compound & space group & system & functional & remark & result \\
\hline
amorphous Nb0.9Si0.1O2.45 on Si & - & - & ML-r2SCAN with hybrid band edges & a learned potential made the glass; this method failed a lab check & conduction band offset (insulator minus the semiconductor) 0.20 eV \\
Fr$_3$KCs$_2$Fe$_2$F$_{12}$ & No. 2 & - & ML-r2SCAN, quasi-harmonic to first order & - & direction-averaged linear expansion coefficient α$_L$(300 K) computed with the r2SCAN functional 30.6 ppm/°C \\
KScTe2Se6 & P312 & (0001) surface & ML-r2SCAN+rVV10 & - & VBM depth below vacuum 3.85 eV \\
Ga$_{1-x}$Sn$_x$ (x = 0.28125)–Ge$_{1-x}$Sn$_x$ (x = 0.09375) heterointerface, (110) orientation, at the in-plane lattice constant of Si$_{0.5}$Ge$_{0.5}$ & - & - & ML-HSE06 + SOC & this method failed a lab check & electron barrier from the first layer into the second layer -0.02 eV \\
amorphous Ta37C38N16H9 at 2.497 g/cm³ & - & - & ML-r2SCAN+rVV10 & a learned potential made the glass & Young's modulus 251 GPa \\
K$_3$Li$_2$Ti$_2$F$_{11}$ & No. 12 & - & ML-HSE06 & - & estimated bandgap energy 3.03 eV \\
CoNpF$_6$ & No. 12 & - & ML-HSE06 & - & estimated bandgap energy 3.58 eV \\
a-Sn$_{0.4}$In$_{0.37}$Ga$_{0.23}$O$_{1.7}$ & - & - & ML-r2SCAN+rVV10 & a learned potential made the glass & Young's modulus 119 GPa \\
Ba3(BO3)P & P63/mmc & (20-21) surface, from the bulk band edges & ML-HSE06 & - & VBM depth below vacuum 2.45 eV \\
K$_2$Ge$_2$Se$_3$ & No. 12 & selenium diffusing interstitially, path: the easiest & ML-HSE06 on a learned potential's paths & - & migration energy barrier 0.49 eV \\
a-Bi$_2$O$_3$-TiO$_2$ (47.1 mol% Bi$_2$O$_3$, balance TiO$_2$) & - & - & ML-r2SCAN with HSE06's shift & a learned potential made the glass; this method failed a lab check & estimated E$_{Tauc}$ 3.50 eV \\
BiGe3Te4 & R-3m & - & ML-r2SCAN+rVV10 & - & plasma frequency 4.75 eV \\